# Estimates from a network trained on simulations for possibly hypothetical materials (not first-principles results)

Calculations on Cu on the Al site in ordered Ga0.8Al0.2Sb (space group R3m, No. 160) (Δμ at the growth limit of lowest defect ΔH_f) with ML-r2SCAN+rVV10 with HSE06 band edges (remark: further charges may be stable) yield an E_form (E_F at midgap) of 0.75 eV.
With ML-r2SCAN with HSE06 band edges, we obtain for a H self-interstitial in C15H8O7S (space group P-1, No. 2) (Δμ at the growth limit of lowest defect ΔH_f) (remark: further charges may be stable) an E_form (E_F at midgap) of 1.13 eV.
Calculations on interstitial Au in Ca2Ta2O7 (space group Fd-3m) with an ML model of the study of a defect (r2SCAN, against HSE06's band edges, with one trapped carrier's self-interaction removed) (remark: further charges may be stable) yield a defect formation energy at mid-gap under the most favorable growth conditions of 4.29 eV.
With ML-r2SCAN with HSE06 band edges, we obtain for P on the Ge site in ordered Ge0.125Si0.875 (space group P-43m, No. 215) (Δμ at the growth limit of lowest defect ΔH_f) (remark: further charges may be stable) an E_form (E_F at midgap) of 0.21 eV.